Formula, Symmetry, Theory, Estimated bandgap energy [eV]
TiGeO4, P-421m, ML-HSE06, 3.14
Tl₂NiHfO₆, R3, ML-HSE06, 1.87
Li₃Ni₃Mo₄B₂₀, Cm, ML-HSE06, 0.00
Rb₂SiS₄, C2/m, ML-HSE06, 3.57
Mg₆SbPN₂, Fm-3m, ML-HSE06, 1.81
Cs₈PaO₆, R-3, ML-HSE06, 0.00
BaGaSiH, R3m, ML-HSE06+D3, 1.00
K3LaO3, Imma, ML-HSE06, 2.83